Estimated by a model fitted to DFT

crystal	symmetry	system	method	remark	result
4H-SiC	-	extra, interstitial hydrogen atom next to a Ni_i interstitial	estimated HSE06	-	defect-pair binding energy for H_i(-1) + Ni_i(0) → H_i–Ni_i(-1) 0.58 eV
diamond cubic Si	Fd-3m	first-neighbour pair formed by the Cu interstitial and the Na interstitial	estimated HSE06	-	binding energy when E_F lies at the valence band's top -0.23 eV
w-AlN	-	1NN complex of a single O atom replacing N with O on the N sublattice	surrogate HSE06	shallow levels aren't counted	transition level above valence band (+2/0) 4.26 eV
GaN	P63mc	Bi migration by the interstitial mechanism, wurtzite, charge +3	surrogate r2SCAN	-	kinetic barrier to long-range diffusion 1.55 eV
In2O3	Ia-3	H migration by the interstitial mechanism, bixbyite, charge -1	ML-r2SCAN	-	energy barrier for diffusion (excluding formation) 1.43 eV
alpha-quartz SiO2	P3221	C on Si's site next to Ca on Si's site	estimated HSE06	shallow levels aren't counted	+2/+1 charge-state transition energy above the VBM 0.44 eV
monoclinic ZrO2	P21/c	Fe substituting for Zr next to substitutional Mg on the Zr site	ML-predicted HSE06	shallow levels aren't counted	transition level above valence band (+2/+1) 0.4 eV
α-Al2O3	-	N substituting for O beside Ag at an Al site	ML-predicted HSE06	-	complex binding energy with E_F at the conduction band's bottom -1.1 eV
molybdenite (MoS2)	P63/mmc	single Na interstitial and an extra Be atom between lattice sites side by side	ML-HSE06	-	binding energy with pair and constituents neutral 0.25 eV
C-type Sc2O3	-	substitutional Na on the Sc sublattice beside Cl substituting for O	ML-estimated HSE06	shallow levels aren't counted	location of ε(-1/-2) above the valence band edge 5.67 eV
monoclinic HfO2	P21/c	first-neighbour pair formed by the O interstitial and one Cu atom in place of a host Hf atom	estimated HSE06	-	complex binding energy, Cu_Hf(-2) + O_i(-2) → Cu_Hf–O_i(-4) -0.13 eV
h-BN	-	cobalt atom at an interstitial site beside silicon in place of one nitrogen atom	surrogate HSE06	shallow levels aren't counted	thermodynamic +3/+2 level above the valence band 0.55 eV
quartz-type GeO2	-	S substituting for O in the first coordination shell of substitutional La on the Ge site	ML-estimated HSE06	-	binding energy (positive if they attract) (Fermi level at mid-gap) 0.57 eV
cubic diamond (C)	-	nearest-neighbour configuration of the Co interstitial and P occupying one C site	surrogate HSE06	-	pair binding energy at total charge +1 0.05 eV
monoclinic Ga2O3	-	In-on-Ga substitution as a nearest neighbour of Na on the Ga sublattice	surrogate HSE06	shallow levels aren't counted	+1/0 charge-state transition energy above the VBM 0.62 eV
zinc-blende InP	F-43m	complex of substitutional Be on the In sublattice and Na substituting for In	ML-estimated HSE06	-	binding energy (positive if they attract) (Be_In(-1) + Na_In(-2) → Be_In–Na_In(-3)) -0.44 eV
zinc-blende GaAs	F-43m	complex of Ca at a Ga site and a Re_Ga substitution	estimated HSE06	-	complex binding energy for total charge 0 0.41 eV